Estimates, from a fitted model

# ML-estimated Young's modulus [gigapascals]; ML-estimated shear modulus [GPa]; ML-estimated incompressibility [GPa]; ML-estimated Debye temperature [K]; ML-estimated volume per atom [Å³/atom]
InGe2: 52 19.2 59 200 21.9
YbCu2Ge: 102 39.3 96 250 16.13
Ti0.27Rh0.27Ta0.22V0.24C: 362 146 274 570 10.25
Ta0.08W0.92: 395 157 306 370 15.97
Ti3Si0.5Sn0.5C2: 299 125 169 680 12.65
FePt3Si (space group P4mm): 217 81 221 280 14.22
In0.8C0.2: 60 23.4 57 190 22.8
Ba3CuV2O9 (space group P-3m1, #164): 98 37.7 84 340 14.73
Hf0.5Zr0.5C0.967: 418 178 230 620 12.90
CaB2Rh2C: 161 60 173 400 12.32
Al20.3V1.9W0.1: 124 46.1 89 440 16.59
Hf3Mn2Sn6: 135 53 103 250 20.1
NbTiV0.4Cr0.6 (space group Im-3m, #229): 129 47.1 150 340 16.18
Mg3GeN4: 194 77 140 670 11.88
Hg2.98H0.02Cl4O: 21.0 7.7 27.9 120 24.7
SnTiSe4: 51 20.9 37.5 210 23.9
Ag2S0.96Se0.04: 27.9 10.6 61 150 19.16
Ga0.78Fe2.22Co2: 197 74 176 420 11.91
Co2AlB2: 294 119 201 680 9.02
Zr2NiB2: 301 119 185 560 12.81
Ta0.47Mn2.53: 220 90 141 410 13.00
Al3NbO7: 247 91 167 690 10.55
BiAsF8: 32.8 13.0 24.4 210 14.88
Si5CuPb3: 68 26.2 61 220 22.4